The following values are all machine-learning estimates of the named functional's results, rather than calculations or measurements. Some random noise has been added.

For the Pt(111)/rutile-type GeO2(110) junction incorporating B at 12.6 atoms per nm² (remark: not checked against measurements), we find the ML-predicted r2SCAN impurity-modified work of separation to be 1.0 J/m2.
Note on one vanadium atom in an interstitial position at the interface of Si(110) with an overlayer of ZrSi2 (C49) (remark: an idealized interface): segregation energy (dopant energy at the best interface site minus that inside the semiconductor) with ML-predicted r2SCAN is -1.9 eV.
In the ML-predicted HSE06 description of C on a host lattice site in the first coordination shell of Sr substituting for Ge in Ge, the pairing energy (isolated neutral defects minus neutral pair, positive if bound) is 1.40 eV.
As for SiGe (F-43m) containing interstitial Fe and interstitial F as nearest neighbours, the binding energy (drop in energy from two distant neutral defects to one neutral pair) with ML-predicted HSE06 comes out at 0.4 eV.
Within the ML-predicted r2SCAN+rVV10 approximation, the relaxed work of separation (cost per unit area of detaching the film, with the impurity on the more favourable face) for the Cr(110)/Si3N4(10-10) (β-silicon nitride structure) interface after the addition of 5.4e14 atoms/cm² of B (remark: this method failed its lab check) takes the value 2.65 J/m².
The ML-predicted r2SCAN number for the bulk-to-interface transfer energy (dopant energy at the best interface site minus that in the semiconductor) of one C atom in an interstitial position at the Ge(111) face beneath a layer of Ca5Si3 (remark: an idealized interface) is -1.80 eV.
What does ML-predicted HSE06 give for the trapping energy (energy released when the neutral cluster binds one more neutral interstitial) of silicon containing the H_i defect attached to the dopant-decorated vacancy Sb4V? 1.30 eV.
The separation energy per unit area (after relaxation, impurity kept on the side that minimizes the energy) that ML-predicted r2SCAN+rVV10 assigns to Pt(001) in contact with scheelite-type SrMoO4(112) across an interface containing an amount of N equivalent to 0.69 ML (remark: this method failed a lab check: a work of adhesion's change between two substrates) is 0.56 J/m2.
For an overlayer of Cd(0001) on B-ended HfB2(0001) (aluminium diboride structure) with 13.7 Mn atoms per square nanometre at the buried interface (remark: this method has passed no lab check, and failed one on pairs that react), ML-predicted r2SCAN+rVV10 gives the separation energy per unit area (after relaxation, impurity kept on the side that minimizes the energy) as about 3.3 J/m².
The entry for the PtGe2/Si(110) heterointerface hosting As on the Si sublattice (remark: an idealized interface) records the ML-predicted r2SCAN bulk-to-interface segregation energy as -0.6 eV.
The table lists the ML-predicted r2SCAN+rVV10 work of separation for Sb(0001)/AlN(11-20) (wurtzite structure) with 5.6e14 Mg atoms per square centimetre between film and substrate (remark: this method failed its lab check) as 1.3 J/m2.
ML-predicted r2SCAN interfacial segregation energy (energy at the preferred interface site, taking the semiconductor interior as zero) for an extra Zr atom between lattice sites sitting between the Zr5Si3 film and the Ge(110) surface (remark: an idealized interface): -3.02 eV.
Note that the ML-predicted HSE06 pairwise binding energy for one Co atom in place of a host Ge atom adjacent to a single Pt atom replacing Si in SiGe (F-43m) (remark: all defects neutral) is 0.49 eV.
In this work, the binding energy (neutral pair relative to its separate neutral parts, positive if bound) for a pair of adjacent defects in SiGe, ordered as zinc blende (the real alloy is random) comprising Cd on the Si sublattice and Nb at a site normally held by Ge at the ML-predicted HSE06 level is 1.3 eV.
Q: What is the ML-predicted r2SCAN energy of segregation (dopant at the optimal interface site minus dopant in the semiconductor) for interstitial H at the interface of amorphous Y0.8Al0.2O1.5 on Si(001) (remark: an idealized interface; a learned potential made the glass)? A: -1.00 eV.
Evaluating the relaxed work of adhesion for the Ni(001)/N-ended TaN(11-21) (ε-TaN structure) stack with C at a coverage of 0.88 ML between the layers (remark: this method has passed no lab check, and failed one on pairs that react) with ML-predicted r2SCAN+rVV10 gives 1.7 J/m².
